Throughout this document, values are a machine-learned model's estimates of what the named functional would produce, not calculations or measurements. Some random noise has been added.

The ML-estimated HSE06 prediction for the pair binding energy (energy of the isolated neutral defects minus that of the neutral pair) of Pd occupying one Ge site and substitutional Te on the Ge site on neighbouring sites in Ge (Fd-3m) is about 2.1 eV.
Note on one Pd atom in an interstitial position at the interface between LaSe and Si(111) (remark: an idealized interface): dopant segregation energy with ML-estimated r2SCAN is -1.42 eV.
Property: binding energy (energy released when two neutral defects form a neutral pair); system: a complex of substitutional Te on the N site and a single O atom replacing N at nearest-neighbour separation in β-Si3N4; ML-estimated HSE06 value: 1.2 eV.
The ML-estimated r2SCAN value of the work of separation for Ni(001)/Ta-ended ε-TaN-type TaN(0001) with H at a dose of 3.2e14 cm^-2 between film and substrate (remark: not checked against measurements) is 4.89 J/m².
The ML-estimated r2SCAN functional places the interface segregation energy (referenced to the dopant inside the semiconductor, negative if the best interface site attracts it) for the Au interstitial at the interface of Si(001) with an overlayer of Lu5Si3 (remark: an idealized interface) at -2.7 eV.
When an extra F atom between lattice sites attached to the Sb2V cluster in Ge (remark: all defects neutral) is treated with ML-estimated HSE06, the stepwise interstitial binding energy is 1.92 eV.
ML-estimated HSE06 puts the pair binding energy for a pair of adjacent defects in silicon comprising one Sc atom in place of a host Si atom and a substitutional Au atom (remark: all defects neutral) at 1.6 eV.
The predicted relaxed work of separation for B-type pentoxide-type Ta2O5(100) covered first with S impurities at 1.2e15 cm⁻² and then with Ag(111) (remark: this method failed a lab check: a work of adhesion's change between two substrates), using ML-estimated r2SCAN+rVV10, is about 0.5 J/m².
The ML-estimated r2SCAN result for the solute segregation energy (energy with the dopant at its preferred interface site less that with it in the semiconductor) of an interface between Yb3Si5 and SiGe(001) containing an extra Au atom between lattice sites (remark: an idealized interface) is -3.9 eV.
Modelling the amorphous SiO1.22N0.52/Si(001) interface with an interstitial Nb atom (remark: an idealized interface; a learned potential made the glass) with ML-estimated r2SCAN, one finds that the interfacial dopant segregation energy is -0.3 eV.
Evaluating the work of adhesion (energy per area to part the interface into relaxed surfaces, leaving the impurity where the energy is lower) for Cr(110) bonded to anti-CdI2-type Ta2C(0001) with B impurities at 9.8e14 cm⁻² in between (remark: this method has passed no lab check, and failed one on pairs that react) with ML-estimated r2SCAN+rVV10 gives about 5.54 J/m².
The value we adopt for the ML-estimated HSE06 pair binding energy of Ge (Fd-3m) containing one Ti atom in an interstitial position and H on a host lattice site as nearest neighbours (remark: all defects neutral) is 2.7 eV.
Checked the ML-estimated HSE06 pair binding energy (neutral charge states, negative if unbound) for La substituting for Si next to one As atom in place of a host Si atom in SiGe and got 1.7 eV.
ML-estimated HSE06 predicts the pair stabilization energy (energy saved by combining two neutral defects into a neutral complex) for the first-neighbour pair formed by a single Cr atom replacing Ge and the Ge vacancy in SiGe to be about 1.60 eV.
